Properties predicted by machine learning for materials that may not exist.

Q: What does an ML model of an optimally tuned hybrid with spin-orbit coupling give for monoclinic Pr7NdSb8Te28O4 (C2/c, #15) (remark: 4f levels left out)?
A: The predicted band gap is 0.82 eV.

Q: What does ML-GW (G0W0 from HSE06) give for rhombohedral SbBiO3 (R-3, #148)?
A: The predicted band gap is 4.06 eV.

Task: estimate the ML-DFT-HSE06 result for monoclinic MnMoF7 (P2_1, #4).
Answer: predicted band gap 1.93 eV

Q: What does ML-DFT-HSE06 give for tetragonal La4Mn3Sb8 (P-4m2, #115)?
A: The predicted band gap is 0.00 eV.

Q: What does ML-DFT-HSE06 give for Bi15Mg32VO72 (P3)?
A: The predicted band gap is 2.89 eV.

Q: What does ML-DFT-HSE06 give for rhombohedral Na4NiCo3O8 (R-3m, #166)?
A: The predicted band gap is 1.84 eV.

Q: What does ML-HSE06+D3 give for monoclinic CoSiSe4 (P2/m, #10)?
A: The predicted band gap is 0.00 eV.

Task: estimate the ML-DFT-HSE06 result for orthorhombic FrMnScF6 (Imma, #74).
Answer: predicted band gap 5.03 eV

Task: estimate the ML-DFT-HSE06 result for monoclinic Rb2BaCaCl6 (P2_1/c, #14).
Answer: predicted band gap 6.80 eV

Task: estimate the ML-DFT-HSE06 result for trigonal Cs4ZnCdSn2Se8 (P3, #143).
Answer: predicted band gap 2.52 eV

Task: estimate the ML-DFT-HSE06 result for orthorhombic Pb2SeO6 (Pnnm, #58).
Answer: predicted band gap 3.03 eV

Task: estimate the ML-DFT-HSE06 result for Ba2GaGeAs (Pmmn).
Answer: predicted band gap 0.00 eV

Task: estimate the ML-DFT-HSE06 result for Hf5Al2Zn10Sn3Rh20 (P6/mmm).
Answer: predicted band gap 0.00 eV

Q: What does ML-DFT-HSE06 give for orthorhombic Cs2Se3 (Cmc2_1, #36)?
A: The predicted band gap is 1.69 eV.

Q: What does ML-DFT-HSE06 give for tetragonal Nb9VO25 (I-4, #82)?
A: The predicted band gap is 3.49 eV.

Q: What does ML-DD-r2SCANH with spin-orbit coupling give for trigonal LiNaPdF6 (P321, #150)?
A: The predicted band gap is 7.42 eV.

Task: estimate the ML-DFT-HSE06 result for tetragonal KMnTe2 (I-4m2, #119).
Answer: predicted band gap 0.00 eV

Task: estimate the ML-DFT-HSE06 result for As16H10CdAg4O4S2 (P-1).
Answer: predicted band gap 1.96 eV

Q: What does ML-DFT-HSE06 give for Ti18Ta2O41 (C2)?
A: The predicted band gap is 3.64 eV.

Q: What does ML-DFT-HSE06 give for Re2O5(SO4)2 (Pba2)?
A: The predicted band gap is 4.04 eV.

Task: estimate the ML-DFT-HSE06 result for monoclinic C2H13B11LiNO (C2/m, #12).
Answer: predicted band gap 5.77 eV

Q: What does ML-DFT-HSE06 give for triclinic NiO2F (P-1, #2)?
A: The predicted band gap is 1.02 eV.

Q: What does ML-DFT-HSE06 give for triclinic ScSiCN (P1, #1)?
A: The predicted band gap is 2.28 eV.

Q: What does ML-DFT-HSE06 give for orthorhombic LaNS (Pnma, #62)?
A: The predicted band gap is 1.53 eV.